Compound & Space group & Functional & Result \\
\hline
IrP & #4 & ML-DFT (r2SCAN) & electrical resistivity at 300 K 63 μΩ·cm \\
In3S(110) surface & #12 & ML-r²SCAN+rVV10 & electron work function 3.9 eV \\